| formula | functional | mass per unit volume [g/cc] |
|---|---|---|
| amorphous SiO2–La2O3–TiO2 (92.1 mol% SiO2, 4.7 mol% La2O3, 3.1 mol% TiO2) | an ML model of a learned potential | 2.5 |
| amorphous Al2O3–MgO–La2O3–SiO2 (34.1 mol% Al2O3, 49.3 mol% MgO, 10.9 mol% La2O3, 5.8 mol% SiO2) | an ML model of a learned potential | 3.6 |
| amorphous Ga2Ta4S94 | an ML model of a learned potential | 2.2 |
| amorphous SiO2–Al2O3–Ta2O5 (77.3 mol% SiO2, 13.5 mol% Al2O3, 9.2 mol% Ta2O5) | an ML model of a learned potential | 3.0 |
| amorphous Ge13Sb17Te38S32 (at.%) | an ML model of a learned potential | 4.6 |
| amorphous Sc2O3–Y2O3–SiO2 (49.5 mol% Sc2O3, 33.9 mol% Y2O3, 16.5 mol% SiO2) | an ML model of a learned potential | 4.3 |
| amorphous Ta2O5–MgO (55 mol% Ta2O5, 45 mol% MgO) | an ML model of a learned potential | 6.1 |
| amorphous Si0.7Sr0.3O1.15N0.36 | an ML model of a learned potential | 3.2 |
| amorphous Si89Li11 oxynitride with 21% N | an ML model of a learned potential | 2.5 |
| amorphous Ga0.53Sc0.47O0.78N0.48 | an ML model of a learned potential | 4.2 |
| amorphous Al0.72Si0.28O1.21N0.28 | an ML model of a learned potential | 2.8 |
| amorphous Si0.59Y0.34Sc0.07O1.18N0.41 | an ML model of a learned potential | 3.7 |
| amorphous Ge44Te43Se13 (at.%) | an ML model of a learned potential | 5.2 |
| amorphous Al15Ge27Te31Se27 (at.%) | an ML model of a learned potential | 4.7 |
| amorphous Si18As21Te27Se34 (at.%) | an ML model of a learned potential | 4.1 |
| amorphous As30Se70 | an ML model of a learned potential | 4.2 |
| amorphous Al2O3–Y2O3–SiO2 (48.7 mol% Al2O3, 19.3 mol% Y2O3, 31.9 mol% SiO2) | an ML model of a learned potential | 3.4 |
| amorphous Ge18Si15Te26Se41 (at.%) | an ML model of a learned potential | 4.1 |
| amorphous MgO–Al2O3–SiO2 (79.1 mol% MgO, 9.9 mol% Al2O3, 11 mol% SiO2) | an ML model of a learned potential | 2.9 |
| amorphous Ge12As23Sb16Te14Se35 (at.%) | an ML model of a learned potential | 4.9 |
| amorphous Si0.9Ti0.1O1.56N0.3 | an ML model of a learned potential | 2.4 |
| amorphous Ge22As54S24 (at.%) | an ML model of a learned potential | 4.1 |
| amorphous Si75Mg25 oxynitride with 6% N | an ML model of a learned potential | 2.4 |
| amorphous Al2O3–Y2O3–SiO2 (34.1 mol% Al2O3, 24.6 mol% Y2O3, 41.3 mol% SiO2) | an ML model of a learned potential | 3.5 |